formula & theory & remark & electron barrier height [eV] \\
\hline
Y$_5$Si$_3$/3C-SiC(001) interface & ML-r2SCAN with HSE06 band edges & this method failed a lab check & 0.39 \\
NiSb$_2$/InAlAs$_2$(001) interface & ML-r2SCAN with HSE06 band edges & this method failed a lab check & 0.71 \\